Estimated by a model fitted to DFT

Task: estimate the surrogate r2SCAN+rVV10 result for MoP(10-10) on top of Co2MnSn(100).
Answer: work of separation (WoS) 3.98 J m⁻²